Neural-network predictions for possibly hypothetical materials.

ML-r²SCAN run on orthorhombic K2VO2Cl3 [Iba2] finished: hole mass = 3.09 m0
ML-r²SCAN run on cubic Ba2Hf3Cr4SiO16 [Fd-3m] finished: hole mass = 9.4 m0
ML-r2SCAN+U run on trigonal Cu2CoCrO4 [P-3m1] finished: hole mass = 4.1 m0
ML-r²SCAN run on monoclinic Ca(OH)2 [C2/c] finished: hole mass = 2.62 m0
ML-r2SCAN+rVV10 run on rhombohedral Rb2BAuBr8 [R3m] finished: hole mass = 2.12 m0
ML-r²SCAN run on Na4NpS5 [P41] finished: hole mass = 9.8 m0
ML-r2SCAN+U run on SrSeO2Br [P3] finished: hole mass = 3.19 m0
ML-r2SCAN+U+rVV10 run on SrCd2NiCl8 [P2/m] finished: hole mass = 3.3 m0
ML-r²SCAN run on triclinic Tl2Pb2O3 [P1] finished: hole mass = 1.25 m0
ML-r²SCAN run on triclinic Ag9Po2O8(PO3) [P1] finished: hole mass = 3.7 m0
ML-r2SCAN+rVV10 run on triclinic Na2Pt3Sb2O12 [P-1] finished: hole mass = 3.9 m0
ML-r²SCAN run on trigonal SrLa(SO4)2·H2O [P3_121] finished: hole mass = 17.2 m0